Machine-learning estimates, not calculations

P63/mmc Ti2InN(0001) on Pm-3m LaMg(100) / surrogate r2SCAN+rVV10 / ideal work of separation (W_sep): 2.42 J/m²